ML estimates for real and hypothetical materials.

Calculations on a film of Ag(001) on monazite-type LaPO₄(010) with ML-r2SCAN+rVV10 with HSE06 band edges yield an n-SBH of 3.4 eV. With ML-r2SCAN+rVV10, we obtain for Ca(001) on V-ended V3Si(111) (A15 structure) (remark: this method failed a lab check) an interfacial cleavage energy of 1.9 J/m2. Calculations on yttrium bismuth chloride (YBiCl₆) (C2, monoclinic) with ML-r2SCAN+rVV10 yield an electron effective mass m* of 3 m_0. With ML-r2SCAN+rVV10 with HSE06 band edges, we obtain for ML antimonene/Ag(110) (remark: this method failed a lab check) an n-SBH of 0.6 eV.